Surrogate-model predictions

Within ML-HSE06, a F_i interstitial next to an extra, interstitial Fe atom in monoclinic HfO2 is found to have a binding energy with the Fermi level at the conduction band's bottom of 0.09 eV.